rhombohedral K4Sn3As6Se9S11 in R3, rhombohedral / ML-r²SCAN+rVV10 and r²SCAN / maximum harvesting FOM (e31,f)²/(ε_0ε_r) 0.55 GPa